| Formula | Space group | Theory | Cohesive energy (E_coh) [eV per atom] |
|---|---|---|---|
| Hg1 P1 Sb1 Sr2 | I4₁22, #98 | ML-r²SCAN+rVV10 | 3.15 |
| Dy1 H1 S4 Th1 | P2₁/c, #14 | ML-r²SCAN+rVV10 | 5.48 |
| Ir2 O4 V1 | P-3, #147 | ML-r²SCAN+rVV10 | 5.94 |
| Al1 Pt9 Zn17 | R3m, #160 | ML-r²SCAN | 3.41 |